Surrogate-model predictions

We ran ML-HSE06 on the complex formed by a B-on-C substitution and a Na interstitial defect (B_C–Naᵢ) in 4H-silicon carbide and found that its binding energy Eb (B_C′ + Naᵢ• -> (B_C–Naᵢ)×, isolated defects minus complex) is 0.85 eV.

We ran ML-estimated HSE06 on the complex formed by a Ti-on-In substitution and a W-on-In substitution (TiIn–WIn) in bixbyite indium(III) oxide (remark: shallow levels aren't counted) and found that its (+4/+3) transition level above the valence band is 2.37 eV.

When the complex formed by a Be-on-Zr substitution and a Mo-on-Zr substitution (BeZr–MoZr) in monoclinic zirconium dioxide is calculated with surrogate HSE06 (remark: shallow levels aren't counted), the (+3/+2) triple donor level above the valence band is 0.43 eV.

We ran ML-HSE06 on the complex formed by a Be-on-Hf substitution and a C-on-O substitution (BeHf–CO) in ordered Hf₀.₅Zr₀.₅O₂ [Pc] (atomically ordered alloy) (remark: shallow levels aren't counted) and found that its (+4/+2) transition level above the valence band is 2.75 eV.

When the complex formed by a Be interstitial defect and an O interstitial defect (Beᵢ–Oᵢ) in cubic diamond (carbon) is calculated with surrogate HSE06, the binding energy Eb (Beᵢ• + Oᵢ× -> (Beᵢ–Oᵢ)•, isolated defects minus complex) is 1.48 eV.

We ran ML-estimated HSE06 on the complex formed by a F-on-O substitution and a vanadium interstitial defect in monoclinic hafnia and found that its binding energy Eb (neutral pair from neutral constituents, isolated defects minus complex) is 1.08 eV.

We ran estimated HSE06 on the complex formed by a Sc-on-Ge substitution and a vacant Ge site (ScGe–VGe) in zincblende Si₀.₅Ge₀.₅ (atomically ordered alloy) (remark: shallow levels aren't counted) and found that its (-1/-2) double acceptor level above the valence band is 0.76 eV.

When the complex formed by an Al-on-Ga substitution and a Na interstitial defect (Al_Ga–Naᵢ) in beta-gallium(III) oxide [C2/m] is calculated with estimated HSE06, the binding energy Eb (Al_Ga× + Naᵢ• -> (Al_Ga–Naᵢ)•, isolated defects minus complex) is 0.03 eV.

We ran estimated r2SCAN on diffusion of the Re_Rh-Va_Rh complex in fcc rhodium metal and found that its migration barrier is 2.03 eV.

When the complex formed by the vacancy and a C interstitial defect (Va_Si–Cᵢ) in diamond cubic silicon is calculated with estimated HSE06 (remark: shallow levels aren't counted), the (0/-1) acceptor level above the valence band is 0.93 eV.

When the complex formed by a Cd-on-Ga substitution and a Cl interstitial defect (Cd_Ga–Clᵢ) in wurtzite gallium(III) nitride [P6₃mc] is calculated with ML-HSE06, the binding energy Eb (Cd_Ga′ + Clᵢ× -> (Cd_Ga–Clᵢ)′, isolated defects minus complex) is 0.42 eV.

We ran ML-HSE06 on interstitial Cl next to interstitial H in diamond-cubic Ge [Fd-3m] and found that its binding energy Eb (Fermi level at the conduction band minimum, isolated defects minus complex) is 1.27 eV.

When the complex formed by a P-on-Ti substitution and a vacant O site (PTi–VO) in anatase titania [I4₁/amd] is calculated with ML-HSE06, the binding energy Eb (neutral pair from neutral constituents, isolated defects minus complex) is 0.8 eV.

When the complex formed by an As-on-Si substitution and a Cr interstitial defect (As_Si–Crᵢ) in alpha-quartz silicon dioxide [P3₂21] is calculated with ML-estimated HSE06 (remark: shallow levels aren't counted), the (0/-1) acceptor level below the conduction band is 1.71 eV.

When Cu migration by the vacancy mechanism in CaF2 [Fm-3m] (fluorite-type, on Ca's site, paired with a vacancy of Ca, charge -3) is calculated with surrogate r2SCAN, the migration barrier is 1.63 eV.

We ran ML-predicted HSE06 on the complex formed by a N-on-O substitution and a P-on-O substitution (NO–PO) in rutile germania [P4₂/mnm] (remark: shallow levels aren't counted) and found that its (+2/0) transition level above the valence band is 1.98 eV.

When the complex formed by a Ti-on-Al substitution and a Li interstitial defect (Ti_Al–Liᵢ) in wurtzite aluminum nitride is calculated with estimated HSE06 (remark: shallow levels aren't counted), the (0/-1) acceptor level above the valence band is 5.52 eV.

When the complex formed by a Zr-on-Zn substitution and a H interstitial defect (Zr_Zn–Hᵢ) in wurtzite zinc(II) oxide is calculated with estimated HSE06 (remark: shallow levels aren't counted), the (+3/+1) transition level below the conduction band is 0.27 eV.

When the complex formed by a B-on-Ga substitution and a Cl-on-As substitution (BGa–ClAs) in zincblende gallium(III) arsenide [F-43m] is calculated with surrogate HSE06, the binding energy Eb (Fermi level in the middle of the gap, isolated defects minus complex) is 0.05 eV.

When Cl on O's site next to Fe on Mg's site in MgO [Fm-3m] is calculated with surrogate HSE06, the binding energy Eb (Cl_O• + Fe_Mg× -> (Cl_O–Fe_Mg)•, isolated defects minus complex) is 0.34 eV.

We ran ML-predicted HSE06 on the complex formed by a S-on-O substitution and a Ti-on-Al substitution (SO–TiAl) in α-aluminum oxide [R-3c] (remark: shallow levels aren't counted) and found that its (+5/+3) transition level above the valence band is 0.17 eV.

When Teᵢ diffusion in tetragonal STO (net charge +6) is calculated with ML-estimated r2SCAN, the migration barrier is 2.8 eV.

We ran surrogate r2SCAN on Co migration by the interstitial mechanism in AlAs [F-43m] (zinc-blende, charge +2) and found that its migration barrier is 0.66 eV.

When Si migration by the interstitial mechanism in LiTaO3 [R3c] (rhombohedral, charge +4) is calculated with ML-r2SCAN, the migration barrier is 2.48 eV.